Properties predicted by machine learning for materials that may not exist (not first-principles results)

With ML-DFT (r2SCAN), we obtain for O at infinite dilution in tungsten in Pm-3n a ΔH_sol (elemental solute reference) of 0.6 eV.

Calculations on Cu3Sb4Y3 in I41/acd with ML-HSE06+D3 yield an ε_∞ of 20.

With ML-DFT (r2SCAN), we obtain for the Mg8RhSn2 (101) surface in Immm a vacuum work function of 3.5 eV.

With ML-DFT (r2SCAN), we obtain for Ba5Mn6Mo4N15 in P-1 an ε_∞ of 9.

Calculations on the point defect Sm_La in LaO12Y7 in C2/c with ML-r²SCAN with HSE06 band edges (remark: further charges may be stable; 4f levels left out) yield an acceptor ionization energy (0/−) of 5.3 eV.

With ML-r²SCAN+rVV10, we obtain for monolayer WSSe (Se side down) contacted by Au(111) a work of separation without relaxation of 0.6 J/m2.

With ML-r²SCAN+rVV10 with HSE06 band edges, we obtain for Pnnm RuSb2(010) with a P63/mmc LiO(0001) overlayer a VBM of LiO relative to RuSb2 of -0.4 eV.

With ML-DFT (r2SCAN), we obtain for the Zr_Ir + Ir_Zr antisite pair in IrNiZr in Imma (charge: 0) an E_f (close antisite pair) of 2.0 eV.

With ML-DFT (r2SCAN), we obtain for Mg3Zn3MoO9 in P21 a shear elastic modulus of 45 GPa.

Calculations on SiO2/HfO2 (amorphous, oxide dipole layer with C/Ba = 75/25) with ML-DFT (r2SCAN) (remark: a learned potential made the glass; this method failed a lab check; the HfO2 is largely crystalline) yield a change in threshold voltage of -0.97 V.

Calculations on SiOxNy glass (N/(N+O) = 0.33) with ML-DFT (r2SCAN) (remark: a learned potential made the glass) yield a formation energy per atom of -2.2 eV atom⁻¹.

With ML-r²SCAN+rVV10 with HSE06 band edges, we obtain for Im-3m Ta(110) on Fm-3m Na2Te(111), fit 2 (remark: this method failed a lab check) an n-type barrier height of 0.1 eV.

With ML-DFT (r2SCAN), we obtain for Zr2Ni3Al in P63/mmc a ΔE_f of -0.5 eV atom⁻¹.

With ML-DFT (r2SCAN), we obtain for InK2PuSe8V2 in C2 a K_0 of 21 GPa.

Calculations on CaO(110) covered by Ir(001) with ML-r²SCAN+rVV10 with HSE06 band edges yield an n-type barrier height of 2.5 eV.

With ML-hybrid DFT (HSE06), we obtain for Ag2HfS3 in Cc a predicted energy gap of 2.0 eV.

Calculations on the (100) surface of Sr3B2N4 in Immm with ML-r²SCAN+rVV10 yield a surface energy of 1.1 J/m2.

Calculations on B-terminated ScB2(11−21) covered by Ag(111) with ML-r²SCAN+rVV10 (remark: this method failed a lab check) yield a reversible work per unit area to separate the interface into two free surfaces of 2.5 J/m2.

With ML-DFT (r2SCAN), we obtain for the MgRhSm4 (110) surface in F-43m a vacuum work function of 3.1 eV.

With ML-hybrid DFT (HSE06), we obtain for the point defect N_O in Pr2(HPO3)3·H2O in P21/c (remark: further charges may be stable; 4f levels left out) a (+/0) CTL above the VBM of 2.3 eV.

With ML-r²SCAN+U, we obtain for F11Np2Sr in Ima2 a ΔE_f of -3.8 eV atom⁻¹.

With ML-DFT (r2SCAN), we obtain for B3Ga7Mo3Pd5 in Pmmm a predicted energy gap of 0.0 eV.

Calculations on Si0.67P0.15Ti0.12B0.06O2.045 glass with ML-DFT (r2SCAN) (remark: a learned potential made the glass) yield a static relative permittivity ε_r of 4.6.

Calculations on Cs4S8SeTe in C2/m with ML-DFT (r2SCAN) yield a r2SCAN electronic dielectric constant of 4.4.